Estimates from a network trained on simulations (not simulated directly):

With ML-r2SCAN+rVV10 with HSE06 band edges, we obtain for Sm on Na's site in Na2Te (space group Fm-3m) (remark: further charges may be stable; 4f levels left out) a (+/0) CTL above the VBM of 2.8 eV.
Calculations on La on Sr's site in SrSnAs2 (space group Fdd2) with ML-HSE06 hybrid DFT (remark: further charges may be stable) yield a (+/0) CTL above the VBM of 1.2 eV.
Calculations on F at the O position in AgSnO(AsO4) (space group C2/c) with ML-HSE06 hybrid DFT (remark: further charges may be stable) yield a (+/0) CTL above the VBM of 2.3 eV.
With ML-HSE06 hybrid DFT, we obtain for N at the O position in ZnCO3 (space group R-3c) (remark: further charges may be stable) a (+/0) CTL above the VBM of 0.3 eV.
Calculations on Sb on Ge's site in ZnGeP2 (space group I-42d) with ML-HSE06 hybrid DFT (remark: further charges may be stable) yield a (+/0) CTL above the VBM of 1.6 eV.
Calculations on Zn at the Ta position in CeY5TaN8 (space group Immm) with ML-DD-RSH-CAM (remark: further charges may be stable) yield a (+/0) CTL above the VBM of 0.3 eV.
With ML-HSE06 hybrid DFT, we obtain for C at the P position in NaSi2P3 (space group C2/c) (remark: further charges may be stable) a (+/0) CTL above the VBM of 0.0 eV.
With ML-r2SCAN with HSE06 band edges, we obtain for Mo at the vanadium position in YVO4 (space group P2/c) (remark: further charges may be stable) a (+/0) CTL above the VBM of 2.9 eV.
Calculations on Te on N's site in Sr4SbNO (space group R3) with ML-r2SCAN+rVV10 with HSE06 band edges (remark: further charges may be stable) yield a (+/0) CTL above the VBM of 1.8 eV.
Calculations on a native Se interstitial in Ga3AsSe3 (space group Pmm2) with ML-HSE06 hybrid DFT (remark: further charges may be stable) yield a (+/0) CTL above the VBM of 0.4 eV.
With ML-HSE06 hybrid DFT, we obtain for a C vacancy defect in C12H10Ho2O16 (space group P-1) (remark: further charges may be stable; 4f levels left out) a (+/0) CTL above the VBM of 0.8 eV.
With ML-HSE06 hybrid DFT, we obtain for Ti at the Zr position in Na2MnZr2S6 (space group C2/m) (remark: further charges may be stable) a (+/0) CTL above the VBM of 0.0 eV.
Calculations on a native Po interstitial in PoTiO3 (space group I4/m) with ML-r2SCAN with HSE06 band edges (remark: further charges may be stable) yield a (+/0) CTL above the VBM of 1.0 eV.
With ML-r2SCAN with HSE06 band edges, we obtain for Cl at the O position in ordered Ge0.5Si0.5O2 (space group P3_121) (remark: further charges may be stable) a (+/0) CTL above the VBM of 4.7 eV.
Calculations on O at the N position in LiSi2N3 (space group Cmc2_1) with ML-HSE06 hybrid DFT (remark: further charges may be stable) yield a (+/0) CTL above the VBM of 4.8 eV.
With ML-DD-RSH-CAM, we obtain for Co at the Cu position in CaCu2S2 (space group P-3m1) (remark: further charges may be stable) a (+/0) CTL above the VBM of 1.8 eV.
Calculations on Mn at the Zn position in Zn3BeTe4 (space group I-42m) with ML-r2SCAN+rVV10 with HSE06 band edges (remark: further charges may be stable) yield a (+/0) CTL above the VBM of 0.0 eV.
With ML-r2SCAN+rVV10 with HSE06 band edges, we obtain for F on S's site in KCuS (space group Pnma) (remark: further charges may be stable) a (+/0) CTL above the VBM of 1.5 eV.
Calculations on Li at the Mg position in MgSO4 (space group Cmcm) with ML-HSE06 hybrid DFT (remark: further charges may be stable) yield a (+/0) CTL above the VBM of 0.2 eV.
With ML-HSE06 hybrid DFT, we obtain for F at the S position in Ag2HgSnTe3S (space group Cm) (remark: further charges may be stable) a (+/0) CTL above the VBM of 0.5 eV.
Calculations on an O vacancy defect in Mg4Bi2O (space group I4/mmm) with ML-r2SCAN+rVV10 with HSE06 band edges (remark: further charges may be stable) yield a (+/0) CTL above the VBM of 0.5 eV.
Calculations on Co at the Mg position in MgGa2Se2S2 (space group R-3m) with ML-HSE06 hybrid DFT (remark: further charges may be stable) yield a (+/0) CTL above the VBM of 0.5 eV.
With ML-r2SCAN with HSE06 band edges, we obtain for O at the As position in CaGa2As2 (space group R-3m) (remark: further charges may be stable) a (+/0) CTL above the VBM of 0.0 eV.
Calculations on S on As's site in Ba3As14 (space group P21/c) with ML-HSE06 hybrid DFT (remark: further charges may be stable) yield a (+/0) CTL above the VBM of 1.1 eV.